## single-layer MoS2 contacted by In (001)
ML-r2SCAN+rVV10 results
unrelaxed separation energy per unit area: 0.4 J m⁻²

## orthorhombic SrZnTe2(110) slab (Cmmm)
ML-r2SCAN+rVV10 results
ionization potential (IP): 4.9 eV

## P63/mmc MgMoN2(0001) on I-42d AgAlS2(103)
ML-r2SCAN+rVV10 with HSE06 band edges results
valence band offset ΔE_v (positive if lower in AgAlS2): 2.1 eV

## LiNdO2 (R-3m)
ML-r²SCAN results
remark: without LO-TO splitting
top zone-centre optical mode: 563 cm^-1

## Ir3Sr on top of a-Al2O3
ML-r²SCAN results
remark: a learned potential made the glass
unrelaxed interfacial separation energy per unit area: 1.7 J m⁻²

## orthorhombic SrAuMo4(011) slab (Cmcm)
ML-r²SCAN results
vacuum work function: 3.2 eV

## orthorhombic Mg2SrCdS4 (Pbam)
ML-r²SCAN results
hole effective mass m_h*: 1.2 m₀

## monoclinic Ag2Ga2TeSe3 (C2), Mg_Ga center
ML-r2SCAN+rVV10 with HSE06 band edges results
remark: further charges may be stable
(0/1−) thermodynamic transition level above the valence band edge: 0.0 eV